These calculated values have been blurred a little, so none is exact.

Note that the approximate r²SCAN lowest energy found at a separation of 4.0 Å relative to the nearest-neighbor pair (charge state -2) for Hf-site Sc adjacent to O-site N in ferroelectric orthorhombic HfO₂ is about -0.1 eV.
Evaluating the lowest energy found at a separation of 4.74 Å relative to the nearest-neighbor pair (charge state 0) for a sulfur divacancy in 2H-WS₂ with approximate r²SCAN gives 0.14 eV.
The lowest energy found at a separation of 3.85 Å relative to the nearest-neighbor pair (charge state -2) that approximate r²SCAN assigns to a substitutional In impurity adjacent to a substitutional Al impurity in diamond cubic Si is -0.41 eV.
If approximate r²SCAN is used for O-site N adjacent to Si-site Hf in quartz (SiO₂) (#154), the resulting lowest energy found at a separation of 3.53 Å relative to the nearest-neighbor pair (charge state -1) is about -0.69 eV.
Result for O-site F adjacent to Zn-site Ag in wurtzite ZnO (#186), approximate r²SCAN level, lowest energy found at a separation of 3.79 Å relative to the nearest-neighbor pair (charge state 0): 0.26 eV.
